Values estimated by a neural network for materials that may not exist:

We ran ML-DFT-r2SCAN on Rb2Cd(CO3)2 (No. 166) and found that its conduction-band effective mass is 0.62 m0.

When CaCrP2O7 (P21/c) is calculated with ML-r2SCAN+U, the conduction-band effective mass is 17.3 m0.

When Cs2LiGaP2 (No. 72) is calculated with ML-r2SCAN+rVV10, the conduction-band effective mass is 0.59 m0.

When SrGd2ZrO6 (No. 148) is calculated with ML-DFT-r2SCAN, the conduction-band effective mass is 2.9 m0.

When SrZnAl2S5 (No. 140) is calculated with ML-DFT-r2SCAN, the conduction-band effective mass is 0.50 m0.

We ran ML-r2SCAN+rVV10 on Ge14H20FeO2 (No. 43) and found that its conduction-band effective mass is 2.42 m0.

We ran ML-r2SCAN+rVV10 on AgCuZnSnS4 (I-4) and found that its conduction-band effective mass is 0.140 m0.

When NbGa6Se8S2 (No. 60) is calculated with ML-r2SCAN+rVV10, the conduction-band effective mass is 1.40 m0.

We ran ML-DFT-r2SCAN on ZrNCl (No. 166) and found that its conduction-band effective mass is 0.89 m0.

When Ba2RaSc2In4O12 (P21/c) is calculated with ML-DFT-r2SCAN, the conduction-band effective mass is 0.39 m0.

When SiMoO4 (No. 109) is calculated with ML-r2SCAN+U, the conduction-band effective mass is 2.44 m0.

We ran ML-r2SCAN+U on Li4HfPtO6 (No. 5) and found that its conduction-band effective mass is 2.40 m0.

We ran ML-r2SCAN+rVV10 on C4H4B4S8 (No. 2) and found that its conduction-band effective mass is 1.29 m0.

We ran ML-DFT-r2SCAN on Li4Mg7ZnI4O24 (No. 1) and found that its conduction-band effective mass is 0.64 m0.

When C18H16Br2N4 (No. 14) is calculated with ML-r2SCAN+rVV10, the conduction-band effective mass is 5.2 m0.

When Ca2HfTa2N6 (No. 166) is calculated with ML-DFT-r2SCAN, the conduction-band effective mass is 0.41 m0.